Estimates, from a fitted model

# ML-estimated mean atomic volume [Å³]
ZnCu2Si0.75Fe0.25S4, 18.28
Dy2CrMnO7, 11.82
KSmSe2, 29.9
KMnCl2OF4 [C2/c], 17.71
Cs2PtC4N4, 22.8
PbS0.94Se0.06, 26.3
SiH10N5, 8.67
NaHoTiO4, 12.47
GdFeGe2O7, 12.24
Te8H5N3ClF2O, 19.64
Sn3Pt8, 16.17
K2HgBr4, 34.9
Li2TiP2O8, 11.65
Ba2SnSe2O2, 25.2
LiNaTiSi3H4O11, 11.02
Sr1.9Ca0.1MgMoO6, 12.30
Rb2AsH5S6, 21.3
Fe2GeCu10Cl2O10, 13.12
Cs3AsP3S9, 29.5
KBaCrO3, 16.53
Cl9Nd7Se6, 24.7
PbCd2P2H2O9, 12.08
Ce16.15Yb0.15Ta0.6Co68.9Cu14.2, 13.80
Sr3P3BrO10, 14.87